Predictions of a model fitted to DFT for possibly hypothetical materials (not first-principles results):

Calculations on Ag2CuHf2Cs3Te6Se (#2) with ML-r2SCAN+rVV10 yield an electron effective mass m* of 1.02 m0.

Calculations on RhLaO3 (#63) with ML-r2SCAN yield an electron effective mass m* of 1.48 m0.

Calculations on Zr3Al3Na4O12I (#218) with ML-r2SCAN yield an electron effective mass m* of 0.52 m0.

With ML-r2SCAN+rVV10, we obtain for Na4MgWO6 (C2/c) an electron effective mass m* of 2.9 m0.

With ML-r2SCAN+rVV10, we obtain for CaK6S4 (#186) an electron effective mass m* of 0.42 m0.

Calculations on Sr2MgTi4P8O28 (#1) with ML-r2SCAN+U yield an electron effective mass m* of 35 m0.

With ML-r2SCAN+rVV10, we obtain for CdLi2Ge2Se6 (#9) an electron effective mass m* of 0.61 m0.

Calculations on InScCdS4 (#39) with ML-r2SCAN yield an electron effective mass m* of 0.52 m0.

With ML-r2SCAN, we obtain for Ca3ZnO4 (P3121) an electron effective mass m* of 0.46 m0.

Calculations on Na2CaH4 (I41/acd) with ML-r2SCAN yield an electron effective mass m* of 0.84 m0.

With ML-r2SCAN+U, we obtain for RhCoNaF6 (#149) an electron effective mass m* of 14.4 m0.

With ML-HSE06+SOC, we obtain for Bi2GeSe5 (#11) an electron effective mass m* of 0.28 m0.

Calculations on Nd2MgO4 (#227) with ML-r2SCAN yield an electron effective mass m* of 0.56 m0.

With ML-r2SCAN, we obtain for InYS3 (#63) an electron effective mass m* of 0.53 m0.

Calculations on PdInI6 (#2) with ML-r2SCAN+rVV10 yield an electron effective mass m* of 1.45 m0.

Calculations on K4GeSiO6 (#15) with ML-r2SCAN yield an electron effective mass m* of 0.49 m0.

Calculations on Ti2La3Ca3SbO14 (#4) with ML-HSE06 with spin-orbit coupling where it matters, over all directions yield an electron effective mass m* of 1.93 m0.

Calculations on AlCaH5 (#14) with ML-r2SCAN yield an electron effective mass m* of 0.61 m0.

Calculations on MoYSr2O6 (#14) with ML-r2SCAN yield an electron effective mass m* of 1.07 m0.

Calculations on Si3SeS5 (C2/m) with ML-r2SCAN+rVV10 yield an electron effective mass m* of 0.90 m0.

With ML-r2SCAN+U, we obtain for Ti3Fe8O18 (#8) an electron effective mass m* of 8.7 m0.

With ML-r2SCAN+rVV10, we obtain for V3Nb2Fr15S20 (#111) an electron effective mass m* of 6.7 m0.

Calculations on K3HCr2O8 (#15) with ML-r2SCAN yield an electron effective mass m* of 9.2 m0.

Calculations on GaH2Al3O10·2H2O (#13) with ML-r2SCAN+rVV10 yield an electron effective mass m* of 0.89 m0.